Surrogate-model predictions

When a film of Ba(110) on Ca-terminated CaSnO3(010) is calculated with estimated r²SCAN+rVV10 (remark: this method failed a lab check: a work of adhesion's change between two substrates), the work of separation is 0.96 J/m².
We ran estimated r²SCAN+rVV10 on a Ca4P2O(001)/GdNbO4(110) junction and found that its work of separation is 1.28 J/m².
When a Ti2O3(11-20)/TbHg(111) junction is calculated with estimated r²SCAN+rVV10, the work of separation is 2.3 J/m².
When Pn-3m Ag2O(110) on R-3m KNdTe2(10-14) is calculated with estimated r²SCAN+rVV10, the work of separation is 1.36 J/m².
When a Zr2Si(101)/MnIr(112) junction is calculated with estimated r²SCAN+rVV10, the work of separation is 4.11 J/m².
We ran estimated r²SCAN+rVV10 on Fm-3m CdF2(111) on R-3m YOF(01-12) and found that its work of separation is 1.63 J/m².
We ran estimated r²SCAN+rVV10 on a NbIr3(100)/Lu2WO6(001) junction (remark: this method failed a lab check: work of separation) and found that its work of separation is 2.96 J/m².
We ran estimated r²SCAN+rVV10 on a RuB2(100)/Gd2BiO2(001) junction and found that its work of separation is 2.91 J/m².
We ran estimated r²SCAN+rVV10 on a Ta(100)/CuGaO2(01-12) junction (remark: this method failed a lab check: work of separation) and found that its work of separation is 2.43 J/m².
When a Zr5Al3C(0001)/Cs2O(0001) junction is calculated with estimated r²SCAN+rVV10 (remark: this method failed a lab check: work of separation), the work of separation is 0.51 J/m².
When a MgPd(110)/CaCrO4(100) junction is calculated with estimated r²SCAN+rVV10 (remark: this method failed a lab check: work of separation), the work of separation is 1.18 J/m².
We ran estimated r²SCAN+rVV10 on P63/mmc Sr(10-11) on I4/mcm CoSn2(100) and found that its work of separation is 2.21 J/m².
We ran estimated r²SCAN+rVV10 on a DyH2(111)/hexagonal MoS2(0001) junction (remark: this method failed a lab check: work of separation) and found that its work of separation is 1.07 J/m².
When a TaSb2(20-1)/In(110) junction is calculated with estimated r²SCAN+rVV10, the work of separation is 1.22 J/m².
We ran estimated r²SCAN+rVV10 on a NiSb2(110)/tetragonal ZrO2(001) junction (remark: this method failed a lab check: work of separation) and found that its work of separation is 0.76 J/m².
We ran estimated r²SCAN+rVV10 on a Pt3Si(10-1)/Fe(110) junction and found that its work of separation is 3.97 J/m².
We ran estimated r²SCAN+rVV10 on a Li2Te(110)/KLaTe2(10-14) junction and found that its work of separation is 0.53 J/m².
We ran estimated r²SCAN+rVV10 on an YGe(010)/Pb2OClF(111) junction (remark: this method failed a lab check: work of separation) and found that its work of separation is 1.59 J/m².
When P63/mmc Zn(0001) on Cmce BaSiN2(010) is calculated with estimated r²SCAN+rVV10 (remark: this method failed a lab check: work of separation), the work of separation is 0.51 J/m².
We ran estimated r²SCAN+rVV10 on an Au(100)/BaZnO2(10-10) junction (remark: this method failed a lab check: work of separation) and found that its work of separation is 1.16 J/m².
We ran estimated r²SCAN+rVV10 on P63/mmc Ti2AlN(0001) on P63/mmc Ru(10-11) and found that its work of separation is 6.41 J/m².
When a Hf3Si2(110)/TiSb2(110) junction is calculated with estimated r²SCAN+rVV10, the work of separation is 3.07 J/m².
When a WC(11-20)/ScPd3(111) junction is calculated with estimated r²SCAN+rVV10, the work of separation is 4.21 J/m².
We ran estimated r²SCAN+rVV10 on a film of Au(001) on MoO2(−101) (remark: this method has passed no lab check, and failed one on pairs that react) and found that its work of separation is 0.63 J/m².